Calculated results with some random noise added

monoclinic HfO2, W occupying one Hf site in the first coordination shell of substitutional Sn on the Hf site by approximate HSE06 => defect-pair binding energy for Sn_Hf(0) + W_Hf(+2) → Sn_Hf–W_Hf(+2) 0.1 eV